# Predictions of a model fitted to DFT for possibly hypothetical materials

formula; space group; method; modulus of rigidity (G) [GPa]
Sr2ZrAl10Pt3; C2/c; ML-r2SCAN meta-GGA; 68
Pm2Rh; R32; ML-r2SCAN meta-GGA; 14.5
Al4Hf8C6S3; Cmmm, #65; ML-r2SCAN meta-GGA; 115
Rh3NiSc2; Pmm2, #25; ML-r2SCAN meta-GGA; 58
Hg5Ca3Cl16; C2/c, #15; ML-r²SCAN+rVV10; 8.2
Tl2BaCl8; P21/c; ML-r²SCAN+rVV10; 7.2
ZnV3Te; Pm-3m, #221; ML-DFT (PBEsol); 59
SmRu3Cu2; P6/mmm; ML-r2SCAN meta-GGA; 58
Hf(TaO4)F; C2/c; ML-r2SCAN meta-GGA; 60
Pt6CaKSe2; Imm2, #44; ML-r²SCAN+rVV10; 45.0
H9O49PbFe5Te12; P1, #1; ML-r²SCAN+U+rVV10; 31.4
Ni18Ge7Sn2; R3m, #160; ML-r2SCAN meta-GGA; 52
SbCuPa2; R3m, #160; ML-DFT (PBEsol); 42.3
Mg24AlSb3Ir9; Pnma, #62; ML-r2SCAN meta-GGA; 37.5
Mn2NbSe6; C2/m; ML-r²SCAN+rVV10; 17.8
Tl2SiSe3; P-1, #2; ML-r2SCAN meta-GGA; 6.5
Pd3Sr2Ge; R-3m, #166; ML-r2SCAN meta-GGA; 26.9
Ga2Rh4MgZr; R-3m, #166; ML-r2SCAN meta-GGA; 75
La2Mo2Ge2C; C2/m; ML-DFT (PBEsol); 58
Sc2Ba3H6O3; R-3c, #167; ML-r2SCAN meta-GGA; 35.6
Pd6AgGa2ScY5; P4mm, #99; ML-r2SCAN meta-GGA; 29.9
NiIn2F4; C2/c; ML-r2SCAN meta-GGA; 11.3
Ra2CrGaSb2S8; P1; ML-r²SCAN+rVV10; 17.1
Ta3Te2; I4/mmm, #139; ML-r2SCAN meta-GGA; 30.4
Ba6SbTeO2; Pm-3m, #221; ML-r²SCAN+rVV10; 23.2
Mn2Ti2Mg3Hf4C3; C2/m, #12; ML-r2SCAN meta-GGA; 67
W2Mg5N7; P-1, #2; ML-r2SCAN meta-GGA; 106
Fe4Ca3As2P2; P-4m2, #115; ML-r2SCAN meta-GGA; 41.6
Sr4GeS2; I4_1/amd, #141; ML-r2SCAN meta-GGA; 22.2
Tl9Na3Se2S4; Pmc2_1, #26; ML-r2SCAN meta-GGA; 8.7
CoNi16Ti15; Fm-3m, #225; ML-r2SCAN meta-GGA; 44.7
BeCo7Te8; Im-3m; ML-r2SCAN meta-GGA; 38.4